Estimated by a model fitted to DFT

Formula  Theory  Remark  Work of separation [J/m²]
cubic MgAg(110) on a hexagonal MoC(10$\bar{1}$0) substrate  ML-r2SCAN+rVV10  -  2.67
cubic ZrMo$_2$(111) on a cubic Ir(100) substrate  ML-r2SCAN+rVV10  -  6.57
Fd-3m ScNi2(110) on R-3m Sr2NBr(10-14)  ML-r2SCAN+rVV10  this method failed a lab check: work of separation  1.58
Cu3Au-type NbIr$_3$(111) on a tetragonal CdAs$_2$(110) substrate  ML-r2SCAN+rVV10  this method failed a lab check: work of separation  2.54
hexagonal Nb$_2$AlC(0001) on an orthorhombic ScSi(111) substrate  ML-r2SCAN+rVV10  -  3.88
tetragonal CrO$_2$(101) on a trigonal CaCd$_2$As$_2$(10$\bar{1}$1) substrate  ML-r2SCAN+rVV10  this method failed a lab check: work of separation  1.06
Pmmn RuB2(100) on Pm-3m LaMg(111)  ML-r2SCAN+rVV10  -  3.13
body-centered cubic Nb(100) on a trigonal CaCd$_2$As$_2$(10$\bar{1}$1) substrate  ML-r2SCAN+rVV10  this method failed a lab check: work of separation  2.25
Au(111)/TiAl-terminated Ti$_3$AlN(001) interface  ML-r2SCAN+rVV10  this method has passed no lab check, and failed one on pairs that react  2.97
hexagonal close-packed Os(10$\bar{1}$1) on an orthorhombic Pd$_3$B(110) substrate  ML-r2SCAN+rVV10  -  4.61
anti-Ruddlesden-Popper Na$_4$OI$_2$(001) on a tetragonal Zr$_3$GeO$_8$(001) substrate  ML-r2SCAN+rVV10  -  0.3
GdFeO3-type SrRuO$_3$(010) on a hexagonal AuSn(10$\bar{1}$0) substrate  ML-r2SCAN+rVV10  -  1.51
ε-Ni$_3$N(11$\bar{2}$1) on a face-centered cubic Rh(111) substrate  ML-r2SCAN+rVV10  -  4.32
rhombohedral AgScO$_2$(01$\bar{1}$2) on a hexagonal MnTe(10$\bar{1}$0) substrate  ML-r2SCAN+rVV10  -  0.7
tetragonal PrOI(001) on a β-SiB$_3$(100) substrate  ML-r2SCAN+rVV10  -  0.43
body-centered cubic Ta(110) on a full-Heusler Co$_2$FeAl(100) substrate  ML-r2SCAN+rVV10  -  5.61
Fm-3m Cu(111) on P-3m1 Ni2In3(0001)  ML-r2SCAN+rVV10  -  2.3
CoAl(110)/BiOCl(001) interface  ML-r2SCAN+rVV10  this method failed a lab check: a work of adhesion's change between two substrates  0.44
A15 Nb$_3$Au(100) on an α-CaF$_2$(110) substrate  ML-r2SCAN+rVV10  this method failed a lab check: work of separation  1.11
hexagonal LaGa$_2$(10$\bar{1}$1) on a cubic LaH$_2$(111) substrate  ML-r2SCAN+rVV10  -  1.38
hexagonal Tm(10$\bar{1}$0) on a rhombohedral NaInS$_2$(10$\bar{1}$4) substrate  ML-r2SCAN+rVV10  this method failed a lab check: work of separation  2.1
full-Heusler Co$_2$FeAl(111) on a cubic NaBr(100) substrate  ML-r2SCAN+rVV10  this method failed a lab check: work of separation  0.61
cubic NdSe(100) on a cubic Mo$_3$Ge(110) substrate  ML-r2SCAN+rVV10  -  2.47
WC-type ZrTe(11$\bar{2}$0) on a cubic ZnS(111)B substrate  ML-r2SCAN+rVV10  this method failed a lab check: work of separation  1.35
hexagonal MoP(10$\bar{1}$0) on a tetragonal NbTe$_4$(111) substrate  ML-r2SCAN+rVV10  -  0.91
tetragonal HfSiS(001) on a cubic GeTe(100) substrate  ML-r2SCAN+rVV10  this method failed a lab check: work of separation  0.29
Fm-3m Ir(100) on I4/mmm Sr2TiO4(001)  ML-r2SCAN+rVV10  this method failed a lab check: work of separation  1.32
tetragonal MoB(001) on a cubic BaMoO$_3$(100) substrate  ML-r2SCAN+rVV10  -  2.42
cubic TiIr$_3$(100) on a rock-salt ThGe(100) substrate  ML-r2SCAN+rVV10  -  4.2
CoAl(110)/PtCoO$_2$(11$\bar{2}$0) interface  ML-r2SCAN+rVV10  this method has passed no lab check, and failed one on pairs that react  3.06
cubic TaIr$_3$(100) on a rhombohedral KLaS$_2$(10$\bar{1}$4) substrate  ML-r2SCAN+rVV10  this method failed a lab check: work of separation  1.67
monoclinic NbSe$_3$(001) on a cubic Nb$_3$Al$_2$C(110) substrate  ML-r2SCAN+rVV10  -  2.2